ML-r²SCAN with HSE06 band edges predicts that the LaZn4–β-Ga2O3(100) interface (remark: this method failed a lab check) has a Schottky barrier height for electrons of 0.10 eV.
ML-r²SCAN with HSE06 band edges gives the RhSi–3C-SiC(001) interface (remark: this method failed a lab check) a Schottky barrier height for electrons of 0.56 eV.